Estimated by a model fitted to DFT

When Pm-3m YZn(110) on Pca21 ZrO2(100) is calculated with ML-predicted r²SCAN+rVV10 (remark: this method failed a lab check: work of separation), the interfacial work of separation is 1.7 J/m^2. When Pm-3m ScPt3(100) on P63/mmc Zr(0001) is calculated with ML-predicted r²SCAN+rVV10, the interfacial work of separation is 5.6 J/m^2. We ran ML-predicted r²SCAN+rVV10 on hexagonal CdSe (10-10) grown on Mg3BN3 (10-12) and found that its interfacial work of separation is 0.9 J/m^2. When CoPt (001) grown on TmIn3 (110) is calculated with ML-predicted r²SCAN+rVV10, the interfacial work of separation is 3.3 J/m^2. When Ni3Sn4 (001) grown on Ni3P (100) is calculated with ML-predicted r²SCAN+rVV10, the interfacial work of separation is 2.8 J/m^2. When Al (110) grown on Ta3Al2C (100) is calculated with ML-predicted r²SCAN+rVV10, the interfacial work of separation is 3.5 J/m^2. We ran ML-predicted r²SCAN+rVV10 on ScTe (10-10) grown on NiAl (110) and found that its interfacial work of separation is 1 J/m^2. When N-ended Ta2N (0001) (ε-Fe2N type) with a W (110) overlayer is calculated with ML-predicted r²SCAN+rVV10 (remark: this method has passed no lab check, and failed one on pairs that react), the interfacial work of separation is 4.2 J/m^2. We ran ML-predicted r²SCAN+rVV10 on V2C (110) (ζ-Fe2N type) with a Ce (111) overlayer (remark: this method has passed no lab check, and failed one on pairs that react) and found that its interfacial work of separation is 3.3 J/m^2. We ran ML-predicted r²SCAN+rVV10 on CoAl (110) grown on Ni3P (110) and found that its interfacial work of separation is 3.3 J/m^2. When YGa2 (11-20) grown on AlF3 (0001) is calculated with ML-predicted r²SCAN+rVV10 (remark: this method failed a lab check: work of separation), the interfacial work of separation is 1 J/m^2. We ran ML-predicted r²SCAN+rVV10 on Fm-3m Ni(100) on P63/mmc Ru(10-10) and found that its interfacial work of separation is 4.6 J/m^2. When Pnma ZrPtGe(001) on P6/mmm SrAg5(10-10) is calculated with ML-predicted r²SCAN+rVV10, the interfacial work of separation is 2.1 J/m^2. When CuGaSe2 (110) grown on SrCN2 (01-12) is calculated with ML-predicted r²SCAN+rVV10, the interfacial work of separation is 0.9 J/m^2. We ran ML-predicted r²SCAN+rVV10 on Ti5Si3 (10-10) grown on ZnSe2 (110) (remark: this method failed a lab check: work of separation) and found that its interfacial work of separation is 3.2 J/m^2. When perovskite CaSnO3 (010) grown on SrHfO3 (101) is calculated with ML-predicted r²SCAN+rVV10, the interfacial work of separation is 3.2 J/m^2.